Neural-network predictions for real and hypothetical materials (not calculations):

Task: estimate the ML-r2SCAN+rVV10 and r2SCAN result for monoclinic HgCd2Te3 [Cc].
Answer: largest thickness coupling k2 0.12 %

Q: What does ML-r2SCAN+U and HSE06 give for triclinic Rh4Hg4Fe4Cl3F21 [P1]?
A: The largest thickness coupling k2 is 0.48 %.

Q: What does ML-r2SCAN+rVV10 and r2SCAN give for rhombohedral Zn2SiS2 [R3m]?
A: The largest thickness coupling k2 is 0.27 %.

Q: What does ML-r2SCAN give for monoclinic K3GeC22F21 [Cm]?
A: The largest thickness coupling k2 is 3.11 %.

Task: estimate the ML-r2SCAN result for RhAsSe [C222].
Answer: largest thickness coupling k2 0.08 %

Task: estimate the ML-r2SCAN result for tetragonal ordered BeS0.75Se0.25 [P-4m2].
Answer: largest thickness coupling k2 0.64 %

Task: estimate the ML-r2SCAN and HSE06 result for tetragonal SnMnAg2S4 [I-4].
Answer: largest thickness coupling k2 1.72 %

Q: What does ML-r2SCAN and HSE06 give for orthorhombic Ba5Se2O10 [C2221]?
A: The largest thickness coupling k2 is 0.17 %.

Q: What does ML-r2SCAN+rVV10 and r2SCAN give for orthorhombic Sr6Si3Te4S8 [Ama2]?
A: The largest thickness coupling k2 is 1.86 %.

Task: estimate the ML-r2SCAN result for NdBi3O4Cl4 [Pmm2].
Answer: largest thickness coupling k2 3.66 %

Q: What does ML-r2SCAN give for K2Mg2(CS3)3 [R3]?
A: The largest thickness coupling k2 is 0.88 %.

Q: What does ML-r2SCAN give for monoclinic Y4Ba3O9 [Cm]?
A: The largest thickness coupling k2 is 0.41 %.

Q: What does ML-r2SCAN give for trigonal Be5MgSr3As6 [P31m]?
A: The largest thickness coupling k2 is 1.16 %.

Q: What does ML-r2SCAN+U and HSE06 give for monoclinic Sr3MnTe4 [Cm]?
A: The largest thickness coupling k2 is 3.23 %.

Task: estimate the ML-r2SCAN result for orthorhombic HgCd2Zn3S6 [Fdd2].
Answer: largest thickness coupling k2 1.21 %

Task: estimate the ML-r2SCAN result for monoclinic Na3Y3O8H4 [Cc].
Answer: largest thickness coupling k2 1.40 %

Task: estimate the ML-r2SCAN result for rhombohedral FeMnTi3O8 [R3m].
Answer: largest thickness coupling k2 0.22 %

Task: estimate the ML-r2SCAN result for monoclinic Be2Si2AsP3 [C2].
Answer: largest thickness coupling k2 0.24 %

Task: estimate the ML-r2SCAN result for rhombohedral BiGa2GdB4O12 [R3m].
Answer: largest thickness coupling k2 1.06 %

Q: What does ML-r2SCAN give for cubic Li4Be3Ta3O12Br [P-43n]?
A: The largest thickness coupling k2 is 0.63 %.

Q: What does ML-r2SCAN+U and HSE06 give for WPb2O6 [Cm]?
A: The largest thickness coupling k2 is 11.08 %.

Q: What does ML-r2SCAN give for cubic Mo4InSe8 [F-43m]?
A: The largest thickness coupling k2 is 0.01 %.

Q: What does ML-r2SCAN give for Ba3Sr2Ce3CdO12 [Cc]?
A: The largest thickness coupling k2 is 0.58 %.

Task: estimate the ML-r2SCAN+rVV10 and r2SCAN result for orthorhombic MgCaSrNP [Cmc21].
Answer: largest thickness coupling k2 5.40 %

Task: estimate the ML-r2SCAN result for hexagonal Ga2CdScYO7 [P63cm].
Answer: largest thickness coupling k2 0.24 %

Task: estimate the ML-r2SCAN+rVV10 and r2SCAN result for orthorhombic MgRaSrAsP [Cmc21].
Answer: largest thickness coupling k2 3.87 %

Q: What does ML-r2SCAN give for BaPtTe [F-43m]?
A: The largest thickness coupling k2 is 0.31 %.

Task: estimate the ML-r2SCAN+rVV10 and r2SCAN result for BGa4Sb5 [Imm2].
Answer: largest thickness coupling k2 0.58 %

Task: estimate the ML-r2SCAN+rVV10 and r2SCAN result for Hg2Cd3SeS4 [I-4m2].
Answer: largest thickness coupling k2 2.02 %

Task: estimate the ML-r2SCAN+rVV10 and r2SCAN result for monoclinic In2Au2TeSe3 [C2].
Answer: largest thickness coupling k2 0.50 %

Q: What does ML-r2SCAN+U and HSE06 give for monoclinic GeFe3Te4 [Cm]?
A: The largest thickness coupling k2 is 0.40 %.

Task: estimate the ML-r2SCAN+U and HSE06 result for tetragonal Fe4Cr12NaCs3S26 [P-4].
Answer: largest thickness coupling k2 0.16 %